a-HfAlON (25.4 at.% Hf, 14.3 at.% Al, 36.8 at.% O and 23.5 at.% N) was studied in ML-r2SCAN+rVV10 (remark: a learned potential made the glass), where its energy of formation equals -2.74 eV/atom. Within ML-r2SCAN+rVV10, amorphous gallium magnesium oxide (Ga0.97Mg0.03O1.485) (remark: a learned potential made the glass) is found to have an energy of formation of -2.03 eV/atom. amorphous C32H68 at 1.947 g/cm³ was studied in ML-r2SCAN+rVV10 (remark: a learned potential made the glass), where its energy of formation equals -0.18 eV/atom. Within ML-r2SCAN+rVV10, amorphous Al49Ge35Ca16 oxynitride with 24% N (remark: a learned potential made the glass) is found to have an energy of formation of -2.26 eV/atom. amorphous Y97Hf3 oxide was studied in ML-r2SCAN+rVV10 (remark: a learned potential made the glass), where its energy of formation equals -3.77 eV/atom. amorphous C67Al28O5 at 2.133 g/cm³ was studied in ML-r2SCAN+rVV10 (remark: a learned potential made the glass), where its energy of formation equals 0.10 eV/atom. amorphous Si64Al31Zr5 oxynitride with 71% N was studied in ML-r2SCAN+rVV10 (remark: a learned potential made the glass), where its energy of formation equals -1.68 eV/atom. amorphous barium phosphorus aluminum oxide (Ba0.76P0.18Al0.06O1.3) was studied in ML-r2SCAN+rVV10 (remark: a learned potential made the glass), where its energy of formation equals -3.03 eV/atom. a-S-Te-Ge (37 at.% Te and 4 at.% Ge, balance S) was studied in ML-r2SCAN+rVV10 (remark: a learned potential made the glass), where its energy of formation equals 0.10 eV/atom. amorphous indium phosphorus tungsten oxide (In0.58P0.29W0.13O1.985) was studied in ML-r2SCAN+rVV10 (remark: a learned potential made the glass), where its energy of formation equals -2.13 eV/atom. a-Si-Zr-O (cation ratio Si:Zr = 74:26) was studied in ML-r2SCAN+rVV10 (remark: a learned potential made the glass), where its energy of formation equals -3.12 eV/atom. amorphous phosphorus tellurium gallium oxide (P0.65Te0.32Ga0.03O2.31) was studied in ML-r2SCAN+rVV10 (remark: a learned potential made the glass), where its energy of formation equals -1.85 eV/atom. amorphous indium aluminum tungsten oxide (In0.63Al0.26W0.11O1.665) was studied in ML-r2SCAN+rVV10 (remark: a learned potential made the glass), where its energy of formation equals -2.21 eV/atom. Co-B-Fe metallic glass (14 at.% B and 13 at.% Fe, balance Co) was studied in ML-DFT-r2SCAN (remark: a learned potential made the glass), where its energy of formation equals 0.05 eV/atom. Within ML-r2SCAN+rVV10, amorphous silicon tantalum zirconium aluminum oxide (Si0.46Ta0.28Zr0.14Al0.12O2.08) (remark: a learned potential made the glass) is found to have an energy of formation of -3.07 eV/atom. amorphous Al46Zr36Ta18 oxide was studied in ML-r2SCAN+rVV10 (remark: a learned potential made the glass), where its energy of formation equals -3.34 eV/atom. Within ML-r2SCAN+rVV10, amorphous Sn/Te-doped ZrO2 (6 cation % Sn and 6 cation % Te) (remark: a learned potential made the glass) is found to have an energy of formation of -3.40 eV/atom. Within ML-DFT-r2SCAN, Co-Ti-Fe-Ta metallic glass (13 at.% Ti, 10 at.% Fe and 8 at.% Ta, balance Co) (remark: a learned potential made the glass) is found to have an energy of formation of -0.01 eV/atom. Co-B-P-Ta metallic glass (19 at.% B, 15 at.% P and 7 at.% Ta, balance Co) was studied in ML-DFT-r2SCAN (remark: a learned potential made the glass), where its energy of formation equals -0.17 eV/atom. a-Se-Ge-In-P (10 at.% Ge, 7 at.% In and 4 at.% P, balance Se) was studied in ML-r2SCAN+rVV10 (remark: a learned potential made the glass), where its energy of formation equals -0.11 eV/atom. amorphous Fe86Zr14 oxide was studied in ML-r2SCAN+rVV10 (remark: a learned potential made the glass), where its energy of formation equals -2.33 eV/atom. Within ML-r2SCAN+rVV10, a-Ge-In-Te (38 at.% In and 24 at.% Te, balance Ge) (remark: a learned potential made the glass) is found to have an energy of formation of -0.05 eV/atom. Within ML-DFT-r2SCAN, W-B-Mo metallic glass (37 at.% B and 12 at.% Mo, balance W) (remark: a learned potential made the glass) is found to have an energy of formation of 0.04 eV/atom. Hf-B-Ta-Ti metallic glass (28 at.% B, 20 at.% Ta and 11 at.% Ti, balance Hf) was studied in ML-DFT-r2SCAN (remark: a learned potential made the glass), where its energy of formation equals -0.19 eV/atom. Within ML-r2SCAN+rVV10, amorphous hafnium aluminum yttrium lanthanum oxide (Hf0.45Al0.25Y0.15La0.15O1.725) (remark: a learned potential made the glass) is found to have an energy of formation of -3.66 eV/atom. Within ML-r2SCAN+rVV10, amorphous Si9S53Se38 (remark: a learned potential made the glass) is found to have an energy of formation of -0.06 eV/atom. Within ML-r2SCAN+rVV10, a-Nb-Ge-Se (41 at.% Ge and 17 at.% Se, balance Nb) (remark: a learned potential made the glass) is found to have an energy of formation of -0.30 eV/atom. Within ML-DFT-r2SCAN, Fe-B-Nb-Si metallic glass (20 at.% B, 18 at.% Nb and 6 at.% Si, balance Fe) (remark: a learned potential made the glass) is found to have an energy of formation of -0.05 eV/atom. Within ML-r2SCAN+rVV10, amorphous Ge55Fe45 oxide (remark: a learned potential made the glass) is found to have an energy of formation of -1.87 eV/atom. a-SiZrON (25 at.% Si, 11.8 at.% Zr, 42.3 at.% O and 20.9 at.% N) was studied in ML-r2SCAN+rVV10 (remark: a learned potential made the glass), where its energy of formation equals -2.46 eV/atom. Within ML-r2SCAN+rVV10, amorphous W19Si81 (remark: a learned potential made the glass) is found to have an energy of formation of 0.22 eV/atom. a-SiMgBaON (32.6 at.% Si, 5 at.% Mg, 4.2 at.% Ba, 26.2 at.% O and 32 at.% N) was studied in ML-r2SCAN+rVV10 (remark: a learned potential made the glass), where its energy of formation equals -1.93 eV/atom.